Surrogate-model predictions

Formula, Functional, Remark, Result
hexagonal Tc(10-10)/trigonal InSiTe3(0001), ML-predicted r2SCAN+rVV10, this method failed a lab check: work of separation, separation work 1.9 J/m²
rhombohedral Pt3Te4(0001)/trigonal MgBe2N2(0001), ML-predicted r2SCAN+rVV10, this method failed a lab check: work of separation, separation work 0.4 J/m²
I4/mcm Ir3Si(001) on Pnma Sb2Se3(100), ML-predicted r2SCAN+rVV10, this method failed a lab check: work of separation, separation work 2.3 J/m²
SrMoO4(001) with a Ca(001) overlayer, ML-predicted r2SCAN+rVV10, this method failed a lab check: a work of adhesion's change between two substrates, ideal work of separation (W_sep) 1.1 J/m²
Fm-3m TiN(100) on Fm-3m Li2Se(110), ML-predicted r2SCAN+rVV10, this method failed a lab check: work of separation, separation work 0.7 J/m²
cubic VN(100)/B2 NdZn(110), ML-predicted r2SCAN+rVV10, -, separation work 2 J/m²
MgCu2-type YPt2(100)/rhombohedral SrCeN2(10-14), ML-predicted r2SCAN+rVV10, this method failed a lab check: work of separation, separation work 2.1 J/m²
Sb(0001) on SiC(11−20) (4H structure), ML-predicted r2SCAN+rVV10, this method failed its lab check, ideal work of separation (W_sep) 0.9 J/m²
tetragonal MoO2(101)/tetragonal TiGa3(001), ML-predicted r2SCAN+rVV10, -, separation work 2.7 J/m²
FeB-type TiB(101)/tetragonal YSi2(101), ML-predicted r2SCAN+rVV10, -, separation work 3.9 J/m²
hexagonal Ti(0001)/hexagonal Pd2Ge(11-21), ML-predicted r2SCAN+rVV10, -, separation work 4.1 J/m²
orthorhombic Cu3Sn(001)/hexagonal Ti2GaC(0001), ML-predicted r2SCAN+rVV10, -, separation work 3.6 J/m²
cubic TaC(100)/rhombohedral Y2C(0001), ML-predicted r2SCAN+rVV10, -, separation work 2.6 J/m²
Ir(111) on Y-ended YB2(11−21) (aluminium diboride structure), ML-predicted r2SCAN+rVV10, "this method has passed no lab check, and failed one on pairs that react", ideal work of separation (W_sep) 3.5 J/m²
monoclinic AlNbO4(110)/rhombohedral LaAlO3(11-20), ML-predicted r2SCAN+rVV10, -, separation work 1.9 J/m²
zircon-type ZrSiO4(100)/low-temperature CrI3(0001), ML-predicted r2SCAN+rVV10, -, separation work 0.3 J/m²